At the ML-r²SCAN with hybrid band edges level, 4H-SiC covered by amorphous Sc0.7Ca0.3O1.35 (remark: a learned potential made the glass; this method failed a lab check) shows an electron barrier of 0.37 eV.
At the ML-r²SCAN with hybrid band edges level, Ge covered by amorphous Y0.9Al0.1O1.95 (remark: a learned potential made the glass; this method failed a lab check) shows an electron barrier of 2.72 eV.
At the ML-r²SCAN with hybrid band edges level, monolayer MoTe2 covered by amorphous Nb0.6Sc0.4O2.1 (remark: a learned potential made the glass; this method failed a lab check) shows an electron barrier of 0.36 eV.
At the ML-r²SCAN with hybrid band edges level, monolayer MoS2 covered by amorphous Zr0.3Ge0.7O2 (remark: a learned potential made the glass; this method failed a lab check) shows an electron barrier of 1.20 eV.
At the ML-r²SCAN with hybrid band edges, after melting in r²SCAN level, GaAs covered by amorphous Al0.5Zn0.5O0.76N0.33 (remark: this method failed a lab check) shows an electron barrier of 0.57 eV.
At the ML-r²SCAN with hybrid band edges level, SiGe covered by amorphous Ti0.8Sr0.2O1.8 (remark: a learned potential made the glass; this method failed a lab check) shows an electron barrier of 0.82 eV.
According to ML-r²SCAN with hybrid band edges, amorphous Ta0.7Dy0.3O2.2 on monolayer MoS2 (remark: a learned potential made the glass; this method failed a lab check; 4f levels left out) has an electron barrier of 1.70 eV.
According to ML-r²SCAN with hybrid band edges, GaAs covered by amorphous La0.6Nb0.4O1.9 (remark: a learned potential made the glass; this method failed a lab check) has an electron barrier of 1.59 eV.
At the ML-r²SCAN with hybrid band edges level, Ge covered by amorphous DyTiO4 (remark: a learned potential made the glass; this method failed a lab check; 4f levels left out) shows an electron barrier of 1.85 eV.
At the ML-r²SCAN with hybrid band edges level, GaN covered by amorphous Zr2P2O7 (remark: a learned potential made the glass; this method failed a lab check) shows an electron barrier of 2.74 eV.
At the ML-r²SCAN with hybrid band edges level, GaAs covered by amorphous B0.9Mg0.1O1.45 (remark: a learned potential made the glass; this method failed a lab check) shows an electron barrier of 4.06 eV.
At the ML-r²SCAN with hybrid band edges level, Si covered by amorphous Nb0.7Al0.3O2.2 (remark: a learned potential made the glass; this method failed a lab check) shows an electron barrier of 0.33 eV.
At the ML-r²SCAN with hybrid band edges level, amorphous La0.7Sc0.3O1.5 on monolayer WSe2 (remark: a learned potential made the glass; this method failed a lab check) shows an electron barrier of 3.03 eV.
At the ML-r²SCAN with hybrid band edges level, 4H-SiC covered by amorphous Si0.9P0.1O2.05 (remark: a learned potential made the glass; this method failed a lab check) shows an electron barrier of 3.33 eV.
At the ML-r²SCAN with hybrid band edges level, Ge covered by amorphous B0.6Si0.4O1.24N0.31 (remark: a learned potential made the glass; this method failed a lab check) shows an electron barrier of 4.42 eV.
According to ML-r²SCAN with hybrid band edges, amorphous B0.7Nb0.3O1.8 on monolayer WSe2 (remark: a learned potential made the glass; this method failed a lab check) has an electron barrier of 0.26 eV.
At the ML-r²SCAN with hybrid band edges level, Si covered by amorphous La0.7Si0.3O1.65 (remark: a learned potential made the glass; this method failed a lab check) shows an electron barrier of 2.29 eV.
At the ML-r²SCAN with hybrid band edges level, GaN covered by amorphous Zr0.4Ge0.6O2 (remark: a learned potential made the glass; this method failed a lab check) shows an electron barrier of 1.49 eV.
According to ML-r²SCAN with hybrid band edges, amorphous Ca0.9Si0.1O1.1 on GaN (remark: a learned potential made the glass; this method failed a lab check) has an electron barrier of 1.40 eV.
At the ML-r²SCAN with hybrid band edges level, GaN covered by amorphous Ga0.6Si0.4O1.24N0.31 (remark: a learned potential made the glass; this method failed a lab check) shows an electron barrier of 1.48 eV.
At the ML-r²SCAN with hybrid band edges level, GaN covered by amorphous P0.8Mg0.2O1.6N0.4 (remark: a learned potential made the glass; this method failed a lab check) shows an electron barrier of 4.17 eV.
According to ML-r²SCAN with hybrid band edges, amorphous Sn0.9Mg0.1O1.9 on GaN (remark: a learned potential made the glass; this method failed a lab check) has an electron barrier of -1.10 eV.
At the ML-r²SCAN with hybrid band edges level, Ga2AsP covered by amorphous Hf0.3Ti0.7O2 (remark: a learned potential made the glass; this method failed a lab check) shows an electron barrier of 0.42 eV.
According to ML-r²SCAN with hybrid band edges, amorphous Nb0.7Ti0.3O2.35 on Ge (remark: a learned potential made the glass; this method failed a lab check) has an electron barrier of 1.06 eV.
According to ML-r²SCAN with hybrid band edges, amorphous Ta0.9Sr0.1O2.35 on GaN (remark: a learned potential made the glass; this method failed a lab check) has an electron barrier of 1.39 eV.
At the ML-r²SCAN with hybrid band edges level, amorphous Ge0.8Mg0.2O1.8 on 4H-SiC (remark: a learned potential made the glass; this method failed a lab check) shows an electron barrier of -0.01 eV.
According to ML-r²SCAN with hybrid band edges, GaN covered by amorphous Ca0.2Be0.8O (remark: a learned potential made the glass; this method failed a lab check) has an electron barrier of 2.40 eV.
At the ML-r²SCAN with hybrid band edges level, GaN covered by amorphous La0.7P0.3O1.8 (remark: a learned potential made the glass; this method failed a lab check) shows an electron barrier of 2.68 eV.
According to ML-r²SCAN with hybrid band edges, Ga2AsSb covered by amorphous Ta0.6Al0.4O2.1 (remark: a learned potential made the glass; this method failed a lab check) has an electron barrier of 1.98 eV.
According to ML-r²SCAN with hybrid band edges, Si covered by amorphous Zr0.7Nb0.3O1.31N0.56 (remark: a learned potential made the glass; this method failed a lab check) has an electron barrier of 0.15 eV.
According to ML-r²SCAN with hybrid band edges, amorphous Zr0.9Sn0.1O2 on GaN (remark: a learned potential made the glass; this method failed a lab check) has an electron barrier of 0.97 eV.
At the ML-r²SCAN with hybrid band edges level, GaN covered by amorphous Y0.8Ho0.2O1.5 (remark: a learned potential made the glass; this method failed a lab check; 4f levels left out) shows an electron barrier of 1.32 eV.